Estimated by a model fitted to DFT

| Compound | Theory | Remark | Work of separation [J/m²] |
|---|---|---|---|
| Mo(110) bonded to HfN(110) (rock salt type) | ML-estimated r2SCAN+rVV10 | this method has passed no lab check, and failed one on pairs that react | 4.18 |
| P63/mmc Ti(10-11) on Amm2 BaTiO3(100) | ML-estimated r2SCAN+rVV10 | this method failed a lab check: work of separation | 3.46 |
| TmAu(111)/ε-GaSe(0001) stack | ML-estimated r2SCAN+rVV10 | this method failed a lab check: work of separation | 1.09 |
| Al(111)/MnPS₃(001) stack | ML-estimated r2SCAN+rVV10 | this method failed a lab check: work of separation | 0.37 |
| P4/mmm FePt(100) on Pnma TiSi(001) | ML-estimated r2SCAN+rVV10 | - | 3.58 |
| Im-3m K(110) on P42/mnm IrO2(100) | ML-estimated r2SCAN+rVV10 | - | 2.28 |
| BaNiO₃(10-10)/MgTi₂O₅(001) stack | ML-estimated r2SCAN+rVV10 | - | 0.91 |
| Ta(110) bonded to B-terminated TaB₂(0001) (aluminium diboride type) | ML-estimated r2SCAN+rVV10 | this method has passed no lab check, and failed one on pairs that react | 6.3 |
| Pb(111) bonded to HfSiO₄(101) (zircon type) | ML-estimated r2SCAN+rVV10 | this method failed a lab check: a work of adhesion's change between two substrates | 0.71 |
| LaCuOS(001)/As₂Te₃(100) stack | ML-estimated r2SCAN+rVV10 | - | 0.59 |
| Pt₃Si(11-1)/cubic GaN(111)A stack | ML-estimated r2SCAN+rVV10 | this method failed a lab check: work of separation | 3.48 |
| P21/m TaSe3(10-1) on P63/mmc CaIn2P2(0001) | ML-estimated r2SCAN+rVV10 | this method failed a lab check: work of separation | 0.78 |
| YCu₅(10-10)/TaSi₂(0001) stack | ML-estimated r2SCAN+rVV10 | - | 3.5 |
| Fe(110) on Ti2N(101) (anti-rutile structure) | ML-estimated r2SCAN+rVV10 | this method has passed no lab check, and failed one on pairs that react | 3.42 |
| MnIr(112)/TlInS₂(0001) stack | ML-estimated r2SCAN+rVV10 | this method failed a lab check: work of separation | 1.02 |
| Fe(110)/IrF₃(10-14) stack | ML-estimated r2SCAN+rVV10 | this method failed a lab check: work of separation | 3.17 |